Surrogate-model predictions for known or invented materials

[ML-HSE06] C8H22I4N2Pb (P21/c, no. 14): estimated electronic band gap = 2.93 eV
[ML-G0W0 with spin-orbit coupling] Li2MnTe2 (P3m1): estimated electronic band gap = 2.92 eV
[ML-HSE06] Si24Ge3C35S10 (Fdd2): estimated electronic band gap = 1.68 eV
[ML-HSE06] Cr12P7 (P-6): estimated electronic band gap = 0.00 eV
[ML-HSE06] BaBi2S4 (P-6, no. 174): estimated electronic band gap = 1.88 eV
[ML-HSE06] BiCd2Cl7 (P21): estimated electronic band gap = 4.47 eV
[ML-HSE06] Mg3O2Se (Imm2): estimated electronic band gap = 3.11 eV
[ML-HSE06] Na2ScSbSe4 (P2/m, no. 10): estimated electronic band gap = 1.66 eV
[ML-HSE06] Sc2(NH2)F5 (C2, no. 5): estimated electronic band gap = 6.30 eV
[ML-HSE06] ordered GeS0.25Se0.75 (R-3m, no. 166): estimated electronic band gap = 0.29 eV
[ML-HSE06] KNdO2 (R-3m, no. 166) (remark: 4f levels left out): estimated electronic band gap = 5.18 eV
[ML-HSE06] BAsO4 (boron arsenate) (I-4, no. 82): estimated electronic band gap = 6.96 eV